CaTi15Sn9GeO51 [Cmce] by ML-DFT (r2SCAN) => shear modulus of elasticity 95 GPa
Zr6In8Cu2C13 [Pc], In migration by the interstitial mechanism, path: the easiest by ML-r2SCAN on a learned potential's paths => activation barrier for hopping 0.66 eV
Ra2Sr4Hf3O10S2 [Cmce] by ML-DFT (r2SCAN) => r2SCAN electronic dielectric constant 4.18
Ni(111) on SnO2-ended BaSnO3(001) (cubic perovskite structure) by ML-r2SCAN+rVV10 with HSE06 band edges => n-SBH 0.05 eV
Rb<sub>2</sub>BaSe<sub>2</sub>O<sub>8</sub> [R-3m] by ML-DFT (r2SCAN) => conduction-band effective mass 0.52 m_e
junction between In<sub>0.6875</sub>Ga<sub>0.3125</sub>As<sub>0.5</sub>Sb<sub>0.5</sub> and In<sub>x</sub>Al<sub>1−x</sub>Sb (x = 0.0625), coherently strained to (001)-oriented InAs by ML-HSE06 + SOC (remark: this method failed a lab check) => conduction-band edge of In<sub>0.0625</sub>Al<sub>0.9375</sub>Sb above that of In<sub>0.6875</sub>Ga<sub>0.3125</sub>As<sub>0.5</sub>Sb<sub>0.5</sub> 1.02 eV
bilayer ScOBr by ML-r2SCAN+rVV10 (remark: this method failed a lab check) => reversible work of separation per unit interface area 0.213 J m⁻²
RbZnSb (rubidium zinc antimonide) [Pbca] by ML-G0W0 with spin-orbit coupling => predicted VBM–CBM gap 1.23 eV
Ir3In on amorphous Al2O3 by ML-DFT (r2SCAN) (remark: a learned potential made the glass; this method failed a lab check) => metal gate effective work function 4.41 eV
glassy Ge–Sb–Te–S (26 at.% Ge, 15 at.% Sb, 7 at.% Te and 52 at.% S) by ML-hybrid DFT (HSE06) (remark: a learned potential made the glass) => predicted electronic gap not counting tail states 2.27 eV
K<sub>2</sub>ThTlCl<sub>9</sub> (potassium thorium thallium chloride) [Cmce] by ML-hybrid DFT (HSE06) => predicted VBM–CBM gap 3.13 eV
Rh [Fm-3m], dilute Y solute by ML-DFT (r2SCAN) => solution enthalpy referenced to the pure solute element -1.12 eV
TiPt3 on AlN(000-1) by ML-DFT (r2SCAN) => areal energy density of the interface 1.78 J m⁻²
(110)-oriented HfCa<sub>2</sub>GeO<sub>6</sub> surface [Pnnm], from the bulk band edges by ML-DFT (r2SCAN) => valence band maximum below the vacuum level 6.07 eV
glassy Ca–B (9 at.% Ca and 91 at.% B) by ML-DFT (r2SCAN) (remark: a learned potential made the glass; the modulus is about 15% above a fully relaxed glass's) => elastic modulus (E) 191 GPa
ML TiS<sub>3</sub> supported on Cu(110) by ML-r2SCAN+rVV10 => unrelaxed work of adhesion 1.51 J m⁻²
Bi [R-3m], isolated Fe solute atom by ML-r2SCAN+rVV10 => solution enthalpy referenced to the pure solute element 2.13 eV
junction between Sr<sub>x</sub>Pb<sub>1−x</sub>HfO<sub>3</sub> (x = 0.5) and K<sub>x</sub>Na<sub>1−x</sub>NbO<sub>3</sub> (x = 0.5), coherently strained to (001)-oriented KNbO<sub>3</sub> by an ML model of a dielectric-dependent hybrid + SOC (remark: this method failed a lab check) => valence-band edge of Sr<sub>0.5</sub>Pb<sub>0.5</sub>HfO<sub>3</sub> above that of K<sub>0.5</sub>Na<sub>0.5</sub>NbO<sub>3</sub> 0.74 eV
tetragonal SnO(001)/tetragonal BaS<sub>3</sub>(100) heterojunction by ML-r2SCAN+rVV10 with HSE06 band edges => valence-band edge of SnO above that of BaS<sub>3</sub> 1.43 eV
glassy BSiO<sub>x</sub> (B:Si = 87:13) by ML-DFT (r2SCAN) (remark: a learned potential made the glass) => static relative permittivity 3.64
Pb<sub>2</sub>AgGa<sub>2</sub>LiS<sub>10</sub> [P2<sub>1</sub>/m], interstitial H (H<sub>i</sub>) by ML-DD-RSH-CAM (remark: further charges may be stable) => transition level ε(0/-) measured from the VBM 1.06 eV
Cd(0001)/α-silicon nitride-type Si<sub>3</sub>N<sub>4</sub>(10−10) interface by ML-r2SCAN+rVV10 (remark: this method failed a lab check) => interfacial cleavage energy 1.30 J m⁻²
GaZnPS [R3m], antisite P on the S sublattice (P<sub>S</sub>) by ML-hybrid DFT (HSE06) (remark: further charges may be stable) => transition level ε(0/-) measured from the VBM 0.18 eV
monolayer HfSe2 on Mo(110) by ML-r2SCAN+rVV10 with HSE06 band edges (remark: this method failed a lab check) => n-SBH 0.22 eV
(110)-oriented intermetallic Hf<sub>2</sub>FeIn surface [Fm-3m] by ML-DFT (r2SCAN) => vacuum work function 4.29 eV
Ca<sub>2</sub>Cr<sub>2</sub>O<sub>7</sub> (calcium chromium oxide) [C2/m] by ML-r2SCAN+U+rVV10 => formation enthalpy -2.50 eV atom⁻¹
Cd<sub>3</sub>Zn<sub>4</sub>CaSe<sub>4</sub>O<sub>4</sub> [P1] by ML-DFT (r2SCAN) (remark: without LO-TO splitting) => highest phonon wavenumber at q = 0 (without LO–TO splitting) 539 1/cm
MgBa<sub>2</sub>Si<sub>2</sub>O<sub>7</sub> [P-42<sub>1</sub>m] by ML-hybrid DFT (HSE06) => ε<sub>∞</sub> 2.73
(11-20)-oriented Y<sub>3</sub>NaGeS<sub>7</sub> surface [P6<sub>3</sub>], from the bulk band edges by ML-DFT (r2SCAN) => valence band maximum below the vacuum level 4.80 eV
interface between GaLa and a-HfO<sub>2</sub>, with 7 interfacial O atoms per nm² by ML-DFT (r2SCAN) (remark: a learned potential made the glass) => unrelaxed W<sub>sep</sub> 3.23 J m⁻²
film of scheelite-type SrZnF<sub>4</sub>(001) on cubic AlAs(110), fit 2 by ML-r2SCAN+rVV10 (remark: this method failed a lab check) => work of separation (WoS) 1.20 J m⁻²
γ-Nb<sub>5</sub>Si<sub>3</sub> by ML-DFT (r2SCAN) => electrical resistivity at 300 K 72 μΩ-cm